Output of a DFT surrogate for possibly hypothetical materials (not calculations)

Calculations on N on Se's site in HfSe3 (space group P21/m) with ML-r²SCAN+rVV10 with HSE06 band edges (remark: further charges may be stable) yield an E(-/0) - E_VBM of 0.39 eV.
Calculations on Mn on Sc's site in Sc6WO12 (space group R-3) with ML-DFT-HSE06 (remark: further charges may be stable) yield an E(-/0) - E_VBM of 2.88 eV.
With ML-DFT-HSE06, we obtain for O on As's site in Be2SnGeAs4 (space group I-4) (remark: further charges may be stable) an E(-/0) - E_VBM of 0.43 eV.
Calculations on a nitrogen atom occupying a selenium lattice site (NSe) in Ag3NbSe2S2 (space group No. 35) with ML-DFT-HSE06 (remark: further charges may be stable) yield an E(-/0) - E_VBM of 0.58 eV.
Calculations on N on O's site in SrWO4 (space group I41/a) with ML-r²SCAN with HSE06 band edges (remark: further charges may be stable) yield an E(-/0) - E_VBM of 2.54 eV.
Calculations on Cs on N's site in CsCN7 (space group P212121) with ML-r²SCAN with HSE06 band edges (remark: further charges may be stable) yield an E(-/0) - E_VBM of 3.49 eV.
With ML-DFT-HSE06, we obtain for N on O's site in Na2Te2O7 (space group P-1) (remark: further charges may be stable) an E(-/0) - E_VBM of 2.36 eV.
Calculations on Si on P's site in InP (space group F-43m) with ML-DFT-HSE06 (remark: further charges may be stable) yield an E(-/0) - E_VBM of 0.18 eV.
Calculations on a lithium atom occupying a cadmium lattice site (LiCd) in MgCdZn2Te4 (space group No. 121) with ML-DFT-HSE06 (remark: further charges may be stable) yield an E(-/0) - E_VBM of 0.09 eV.
With ML-DD-RSH-CAM, we obtain for Ba vacancy in BaY2MnS5 (space group I4/mcm) (remark: further charges may be stable) an E(-/0) - E_VBM of 0.54 eV.
Calculations on a vacant selenium site (VSe) in ordered GeTe0.5Se0.5 (space group No. 11) with ML-r²SCAN+rVV10 with HSE06 band edges (remark: further charges may be stable) yield an E(-/0) - E_VBM of 0.23 eV.
Calculations on a carbon atom occupying an arsenic lattice site (CAs) in BeZnSi2As4 (space group No. 82) with ML-r²SCAN with HSE06 band edges (remark: further charges may be stable) yield an E(-/0) - E_VBM of 0.04 eV.
With ML-DFT-HSE06, we obtain for a vacant hydrogen site (VH) in La3N4H3 (space group No. 10) (remark: further charges may be stable) an E(-/0) - E_VBM of 0.72 eV.
With ML-r²SCAN with HSE06 band edges, we obtain for Li on Sr's site in SrSnO3 (space group Pnma) (remark: further charges may be stable) an E(-/0) - E_VBM of 0.89 eV.
Calculations on a lithium atom occupying a beryllium lattice site (LiBe) in chalcopyrite BeGeN2 with ML-DD-RSH-CAM (remark: further charges may be stable) yield an E(-/0) - E_VBM of 1.03 eV.
Calculations on a sodium atom occupying a magnesium lattice site (NaMg) in Ca3MgPtO6 (space group No. 167) with ML-r²SCAN with HSE06 band edges (remark: further charges may be stable) yield an E(-/0) - E_VBM of 0.88 eV.
Calculations on a lithium atom occupying a zinc lattice site (LiZn) in Zn2SiO4-II with ML-r²SCAN with HSE06 band edges (remark: further charges may be stable) yield an E(-/0) - E_VBM of 1.40 eV.
Calculations on an antimony antisite on the selenium site (SbSe) in CdIn4Sb4Se (space group No. 160) with ML-DFT-HSE06 (remark: further charges may be stable) yield an E(-/0) - E_VBM of 0.01 eV.
Calculations on Be on Al's site in SrGaAlS4 (space group P4/nbm) with ML-r²SCAN with HSE06 band edges (remark: further charges may be stable) yield an E(-/0) - E_VBM of 0.91 eV.
Calculations on a sulfur atom occupying an oxygen lattice site (SO) in orthorhombic DyInO3 with ML-DFT-HSE06 (remark: further charges may be stable; 4f levels left out) yield an E(-/0) - E_VBM of 4.41 eV.
Calculations on a vacant fluorine site (VF) in BaF2 (space group No. 225) with ML-DFT-r2SCAN (remark: further charges may be stable) yield an E(-/0) - E_VBM of 8.26 eV.
Calculations on a vacant lutetium site (VLu) in CsLuCr2O8 (space group No. 164) with ML-DFT-HSE06 (remark: further charges may be stable) yield an E(-/0) - E_VBM of 1.71 eV.
Calculations on a niobium atom occupying a hafnium lattice site (NbHf) in Hf3O3N2 (space group No. 8) with ML-DD-RSH-CAM (remark: further charges may be stable) yield an E(-/0) - E_VBM of 3.89 eV.
With ML-DD-RSH-CAM, we obtain for an arsenic atom occupying a sulfur lattice site (AsS) in PbPr2Ge2S8 (space group No. 9) (remark: further charges may be stable; 4f levels left out) an E(-/0) - E_VBM of 1.38 eV.
Calculations on a silver antisite on the barium site (AgBa) in BaAgP (space group No. 189) with ML-r²SCAN with HSE06 band edges (remark: further charges may be stable) yield an E(-/0) - E_VBM of 0.00 eV.
With ML-r²SCAN+rVV10 with HSE06 band edges, we obtain for Cr on Rb's site in Rb2Li4BiSb (space group Pmm2) (remark: further charges may be stable) an E(-/0) - E_VBM of 0.89 eV.
With ML-r²SCAN+rVV10 with HSE06 band edges, we obtain for Mg on Al's site in CdAlSbTe (space group R3m) (remark: further charges may be stable) an E(-/0) - E_VBM of 0.03 eV.
With ML-DD-RSH-CAM, we obtain for Nb vacancy in BaSnNb2O8 (space group C2/m) (remark: further charges may be stable) an E(-/0) - E_VBM of 4.24 eV.
With ML-r²SCAN with HSE06 band edges, we obtain for a native phosphorus interstitial (P(i)) in Be4SiP4 (space group No. 111) (remark: further charges may be stable) an E(-/0) - E_VBM of 0.93 eV.
Calculations on Tl on Pb's site in Ba2PbO3 (space group P21/c) with ML-r²SCAN with HSE06 band edges (remark: further charges may be stable) yield an E(-/0) - E_VBM of 1.13 eV.
With ML-r²SCAN+rVV10 with HSE06 band edges, we obtain for Rh on Ca's site in Ca6Sb2AsP (space group P21/c) (remark: further charges may be stable) an E(-/0) - E_VBM of 0.92 eV.
Calculations on a lithium atom occupying a cadmium lattice site (LiCd) in CsCdP3O9 (space group No. 62) with ML-r²SCAN with HSE06 band edges (remark: further charges may be stable) yield an E(-/0) - E_VBM of 1.89 eV.